Estimates, from a fitted model

For each compound: ML-estimated photoelectric work function [electron-volts]; ML-estimated thermal conductivity [W/(cm K)]; ML-estimated compression modulus [GPa]; ML-estimated H_V [gigapascals]; ML-estimated average atomic volume [Å³]
CoS₃Yb = 4.9 0.0272 78 4.1 17.99
CsF₇Pb₄Se = 4.6 0.0050 34.0 1.2 20.4
CdSr₂ = 2.7 0.227 19.4 0.76 40.9
BaF₆MnRb = 4.3 0.0122 37.0 2.6 16.23
In₀.₅₃₉Nb₃Te₃.₉₆S₀.₀₄ = 4.5 0.0149 74 3.3 24.7
GdS6 = 4.7 0.0166 23.8 1.6 23.5
lanthanum dichloride = 3.6 0.0323 36.0 1.5 28.2
BrCd = 4.7 0.0111 21.2 0.41 29.2
Cu₂S₅ = 5.3 0.102 52 2.5 18.21
ScO2 = 4.8 0.113 197 10 10.66
Ba₂O₆SeSr = 4.4 0.0174 111 5.8 15.01
As₁₂EuRu₄ = 4.9 0.0337 127 7.3 18.30
CeFeY = 2.5 0.0219 45.3 2.0 24.7
Co₁.₈₂Ni₀.₁₈MgAs₂ = 4.8 0.128 95 5.5 14.84
Na₃OSr = 2.7 0.302 18.7 1.1 30.1
CuGa₀.₆In₀.₄Se₂ = 4.8 0.0363 61 2.8 22.8
trigonal Nb₁.₀₂S₁.₉₇Te₀.₀₃ (No. 164) = 5.7 0.110 54 3.3 19.44
Nb2.6Ge1.4 = 4.1 0.178 185 10 16.73
Li₄Si₆₀ = 4.7 0.146 82 9 19.64